README: all listed values are machine-learned estimates of what the stated method would give and should not be cited as calculations or measurements. Some random noise has been added.

According to ML-predicted r2SCAN, the solute segregation energy (energy with the dopant at its preferred interface site less that with it in the semiconductor) for a single Mn interstitial at the boundary between SiGe(110) and a film of ZrGe2 (remark: an idealized interface) equals -1.9 eV.
This section concerns H at an interstitial site at the Na/Ge(111) interface (remark: an idealized interface), whose best-site segregation energy in ML-predicted r2SCAN is -1.6 eV.
Method: ML-predicted HSE06; property: binding energy (energy released when two neutral defects form a neutral pair); structure: one Zr atom in place of a host Si atom with the Be_Si substitutional defect as its nearest neighbour in silicon; value: 1.6 eV.
For an interstitial Cu atom and Be at a site normally held by Ge on neighbouring sites in SiGe (F-43m), ML-predicted HSE06 gives the association energy (energy released on pairing, with all species neutral) as 2.3 eV.
For an overlayer of In(101) on Mo-ended CuAl2-type Mo2B(001) with H at a coverage of 0.35 ML at the buried interface (remark: not checked against measurements), the ML-predicted r2SCAN separation energy per unit area (after relaxation, impurity kept on the side that minimizes the energy) is 1.9 J/m2.
ML-predicted HSE06 predicts the pair binding energy (neutral charge states, negative if unbound) for the Ni interstitial adjacent to a single Nb interstitial in Y2O3 (Ia-3) to be about 1.2 eV.
Within the ML-predicted HSE06 approximation, the complex binding energy (sum of the two neutral formation energies minus that of the neutral pair) for the nearest-neighbour configuration of one vanadium atom in place of a host Ge atom and the Ba-on-Ge substitution in SiGe, ordered as zinc blende (the real alloy is random) takes the value 2.0 eV.
Evaluating the binding energy for Hf on the Te sublattice in the first coordination shell of Zn substituting for Te in monolayer MoTe2 (remark: all defects neutral) with ML-predicted HSE06 gives 1.0 eV.
For the Na_i defect immediately neighbouring one B atom in an interstitial position in 3C-SiC, the ML-predicted HSE06 association energy (energy released on pairing, with all species neutral) is about 1.1 eV.
System: the Cu_i defect and the As-on-O substitution side by side in α-quartz SiO2 (remark: all defects neutral); functional: ML-predicted HSE06; binding energy: 4.4 eV.
Method: ML-predicted r2SCAN; property: relaxed separation energy per unit area; structure: Ir(111) in contact with O-ended PtCoO2(0001) (delafossite structure) across an interface containing 2.1 B atoms per square nanometre (remark: not checked against measurements); value: 2.1 J/m2.
The ML-predicted HSE06 prediction for the pair dissociation energy (energy needed to split the neutral pair into isolated neutral defects) of an interstitial S atom and Sb occupying one O site side by side in α-Al2O3 is about 1.6 eV.
ML-predicted r2SCAN+rVV10 puts the relaxed separation work (lower of the values for leaving the impurity on the film or on the substrate) for an interface holding 1.0e15 atoms/cm² of H between RuAl(110) and rutile-type IrO2(110) (remark: this method has passed no lab check, and failed one on pairs that react) at 1.4 J/m².
For the neutral complex binding energy of the 1NN complex of substitutional Ge on the Al site with one Si atom in place of a host As atom in AlAs (F-43m), ML-predicted HSE06 yields 2.10 eV.
System: the nearest-neighbour configuration of the Na_i defect and one P atom in place of a host Ce atom in CeO2 (Fm-3m); functional: ML-predicted HSE06; neutral-state binding energy: 2.02 eV.
For the relaxed adhesion energy (work per area to split the interface, minimized over which surface keeps the impurity) for the Ag(001)/MgF2(110) (rutile structure) junction incorporating a sheet density of 6.1e14 Cl atoms per cm² (remark: this method failed a lab check: a work of adhesion's change between two substrates), the ML-predicted r2SCAN+rVV10 value is 0.33 J/m2.
As for a defect pair in bulk hexagonal BN with F substituting for N next to the C interstitial (remark: all defects neutral), the pair binding energy with ML-predicted HSE06 comes out at about 7.6 eV.
